Surrogate-model predictions

Calculations on P6₂22 NbSi₂(0001) on a F4̄3m NbRuSb(110) substrate with ML-predicted r²SCAN+rVV10 (remark: this method failed a lab check: work of separation) yield a work of separation of 3.33 J/m².
Calculations on I4₁/amd HfSiO₄(100) on a Pnma YF₃(010) substrate with ML-predicted r²SCAN+rVV10 yield a work of separation of 0.84 J/m².
With ML-predicted r²SCAN+rVV10, we obtain for Pbam Y₄C₅(010) on a Pm3̄n Cr₃Si(111) substrate a work of separation of 4.64 J/m².
Calculations on P6₃/mmc Mo₂GaC(0001) on a P3̄m1 PdTe₂(0001) substrate with ML-predicted r²SCAN+rVV10 yield a work of separation of 2.81 J/m².
Calculations on Pm-3m LuPd(100) on I4/m Ta4N5(100) with ML-predicted r²SCAN+rVV10 yield a work of separation of 3.46 J/m².
With ML-predicted r²SCAN+rVV10, we obtain for P4₂/n Nb₃Si(100) on a R3̄m MoB₂(101̄1) substrate a work of separation of 4.53 J/m².
Calculations on P2₁/m HfTe₃(001) on a Pmmn Ag₃Sn(100) substrate with ML-predicted r²SCAN+rVV10 yield a work of separation of 0.74 J/m².
Calculations on P6₃mc MoN(101̄1) on a Fd3̄m SrPd₂(110) substrate with ML-predicted r²SCAN+rVV10 yield a work of separation of 2.75 J/m².
Calculations on La(111) on Li3PO4(010) (lithiophosphate structure) with ML-predicted r²SCAN+rVV10 (remark: this method failed a lab check: a work of adhesion's change between two substrates) yield a work of separation of 0.77 J/m².
Calculations on I4/mcm Ta2Ni(110) on I4/mcm Ta2Si(101) with ML-predicted r²SCAN+rVV10 yield a work of separation of 4.76 J/m².
Calculations on P-3m1 Ag2F(10-10) on Fd-3m NdPt2(110) with ML-predicted r²SCAN+rVV10 yield a work of separation of 2.55 J/m².
With ML-predicted r²SCAN+rVV10, we obtain for I-4 Ni3P(110) on Pm-3m CsBr(110) (remark: this method failed a lab check: work of separation) a work of separation of 0.53 J/m².
Calculations on Pnma Cr₃C(011) on a R3̄m RbDyO₂(101̄4) substrate with ML-predicted r²SCAN+rVV10 (remark: this method failed a lab check: work of separation) yield a work of separation of 1.93 J/m².
With ML-predicted r²SCAN+rVV10, we obtain for Fm3̄m Al(100) on a P6₃/mmc SrCuAs(112̄0) substrate (remark: this method failed a lab check: work of separation) a work of separation of 1.35 J/m².
With ML-predicted r²SCAN+rVV10, we obtain for P6₃mc Ru₇B₃(101̄0) on a P3₁21 BeF₂(101̄0) substrate (remark: this method failed a lab check: work of separation) a work of separation of 0.94 J/m².
Calculations on P63/mmc Ti3SiC2(0001) on I41/a CaWO4(001) with ML-predicted r²SCAN+rVV10 (remark: this method failed a lab check: work of separation) yield a work of separation of 2.56 J/m².
With ML-predicted r²SCAN+rVV10, we obtain for Pnma SrNbO₃(100) on a Pm3̄m YPt₃(110) substrate a work of separation of 3.79 J/m².
Calculations on I-4 Cu2ZnGeTe4(001) on P213 ZrOS(100) with ML-predicted r²SCAN+rVV10 yield a work of separation of 1.38 J/m².
With ML-predicted r²SCAN+rVV10, we obtain for I4/mmm TiGa₃(001) on a Pm3̄m ScPt(110) substrate a work of separation of 2.68 J/m².
Calculations on P4/mmm NbIr(101) on an I4̄2d AgAlTe₂(110) substrate with ML-predicted r²SCAN+rVV10 (remark: this method failed a lab check: work of separation) yield a work of separation of 1.8 J/m².
With ML-predicted r²SCAN+rVV10, we obtain for Pmc21 AlGaN2(100) [wurtzite (11-20)] on Fm-3m ZrO2(110) a work of separation of 2.05 J/m².
With ML-predicted r²SCAN+rVV10, we obtain for I4/mcm Fe₂B(101) on an I4/mmm Sr₄P₂O(110) substrate (remark: this method failed a lab check: work of separation) a work of separation of 1.08 J/m².
With ML-predicted r²SCAN+rVV10, we obtain for I4₁md TaAs(103) on a Pm3̄m YZn(110) substrate a work of separation of 2.56 J/m².
Calculations on C2/m CoGe(001) on a P6/mmm AlB₂(101̄2) substrate with ML-predicted r²SCAN+rVV10 yield a work of separation of 3.48 J/m².